Machine-learning estimates, not calculations

Crystal; System; Method; Pairing energy (positive if bound) for (N_O–N_O)^+3 formed from N_O^+1 + N_O^+2 [eV]
monoclinic HfO2; N_O–N_O; estimated HSE06; 3.45